# Machine-learning estimates for real and hypothetical materials (not simulated directly)

| formula | space group | method | result |
|---|---|---|---|
| tetragonal Sc₂ZrN₃ | I4/mmm, #139 | ML-r2SCAN | plasma frequency 5.44 eV |
| hexagonal HoAuIn | P6₃mc, #186 | ML-r2SCAN | plasma frequency 3.57 eV |
| triclinic Ca₃Pt₂P₄ | P1, #1 | ML-r2SCAN | plasma frequency 2.35 eV |
| monoclinic Mg₂Ag₂Al | C2/c, #15 | ML-r2SCAN | plasma frequency 6.09 eV |
| tetragonal Mg₂PdAl₂ | P4/mbm, #127 | ML-r2SCAN | plasma frequency 5.65 eV |
| monoclinic HfZr₂Sc₆Sn₂B₇ | P2/c, #13 | ML-r2SCAN | plasma frequency 2.72 eV |
| rhombohedral Sc₃Ge₅ | R3m, #160 | ML-r2SCAN | plasma frequency 3.14 eV |
| orthorhombic SrAu₆B₆ | Immm, #71 | ML-r2SCAN | plasma frequency 3.83 eV |
| rhombohedral ScPt₄Ni₂Al | R-3m, #166 | ML-r2SCAN | plasma frequency 3.76 eV |
| trigonal SrNbV₂O₈ | P-3m1, #164 | ML-r²SCAN+U | plasma frequency 1.44 eV |
| rhombohedral SmTaCr₂Fe₂B₈ | R3m, #160 | ML-r2SCAN | plasma frequency 1.67 eV |
| cubic HfZr₃C₄ | Pm-3m, #221 | ML-r2SCAN | plasma frequency 3.05 eV |
| monoclinic AlAu₂Sn | Pm, #6 | ML-r2SCAN | plasma frequency 7.14 eV |
| cubic KHf₂ | Fd-3m, #227 | ML-r²SCAN+rVV10 | plasma frequency 3.04 eV |
| Ru2MnGa | Fm-3m | ML-r2SCAN | plasma frequency 2.94 eV |
| trigonal TiCoRu₂Al₂ | P-3m1, #164 | ML-r2SCAN | plasma frequency 3.81 eV |
| monoclinic Sr₂PdSn₂ | C2/m, #12 | an ML model of the bands' velocities (r²SCAN, with PBEsol's spin-orbit correction) | plasma energy in r2SCAN 2.89 eV |
| hexagonal LaSc₂Zn₉ | P6₃/mmc, #194 | ML-r2SCAN | plasma frequency 3.48 eV |
| VWAsP | Pmn21 | ML-r2SCAN | plasma frequency 2.09 eV |
| hexagonal Sc₁₄Ta₃Co₉Sn | P6₃mc, #186 | ML-r2SCAN | plasma frequency 1.26 eV |
| orthorhombic Er₂Co₂In | Amm2, #38 | ML-r²SCAN, from the Fermi surface | mean plasma frequency 2.33 eV |
| SrZn3Cu3P2 | P4/mmm | ML-r2SCAN | plasma frequency 4.40 eV |
| tetragonal Pd₅SiSb | P4/mmm, #123 | ML-r2SCAN | plasma frequency 4.37 eV |
| tetragonal BaNdCo₂O₅ | P4/mmm, #123 | ML-r²SCAN+U | plasma frequency 2.22 eV |